ML-r²SCAN+rVV10 gives the Ag2BaGeS4 (001)/AlGa3N4 (010) [wurtzite (11-20)] interface a dipole-induced potential shift at the interface of -0.19 eV.

ML-r²SCAN+rVV10 predicts that Cmcm La3TaO7(110) on Pm-3m Ca3PN(100) has a dipole-induced potential shift at the interface of -0.54 eV.

ML-r²SCAN+rVV10 gives C2/m As2Te3(001) on P21/c La2SiO5(10-1) a dipole-induced potential shift at the interface of 0.44 eV.

ML-r²SCAN+rVV10 predicts that the Ru (0001)/ZnO (11-20) interface, fit 3 has a dipole-induced potential shift at the interface of 0.31 eV.

ML-r²SCAN+rVV10 gives Fm-3m NbN(100) on F-43m AgI(110) a dipole-induced potential shift at the interface of -1.39 eV.

ML-r²SCAN+rVV10 predicts that the Co2FeAl (100)/BaS (100) interface has a dipole-induced potential shift at the interface of 1.99 eV.

ML-r²SCAN+rVV10 gives the InSb (110)/AgAlTe2 (103) interface a dipole-induced potential shift at the interface of -0.49 eV.

ML-r²SCAN+rVV10 predicts that the PbSe (111)/GaPO4 (0001) interface has a dipole-induced potential shift at the interface of -2.20 eV.

ML-r²SCAN+rVV10 gives Pnma BaBr2(100) on Pnma GaO2H(100) a dipole-induced potential shift at the interface of 0.29 eV.

ML-r²SCAN+rVV10 gives the Na3P (0001)/AlInN2 (010) [wurtzite (10-10)] interface, fit 3 a dipole-induced potential shift at the interface of -2.01 eV.

ML-r²SCAN+rVV10 gives the InI (001)/InSe (0001) [P63/mmc] interface a dipole-induced potential shift at the interface of 0.05 eV.

ML-r²SCAN+rVV10 predicts that the Cs2TeBr6 (111)/Fe3Al2Si3 (001) interface has a dipole-induced potential shift at the interface of -0.03 eV.

ML-r²SCAN+rVV10 gives Pm-3m ScPt3(111) on R-3c Ga2O3(0001) a dipole-induced potential shift at the interface of 0.26 eV.

ML-r²SCAN+rVV10 gives the Hf3Al3C5 (0001)/hexagonal ZnS (10-10) interface a dipole-induced potential shift at the interface of -1.48 eV.

ML-r²SCAN+rVV10 predicts that the BaHI (001)/LiF (100) interface, fit 2 has a dipole-induced potential shift at the interface of 0.33 eV.

ML-r²SCAN+rVV10 predicts that the MgI2 (01-11)/Zn2SiO4 (21-31) interface has a dipole-induced potential shift at the interface of 0.13 eV.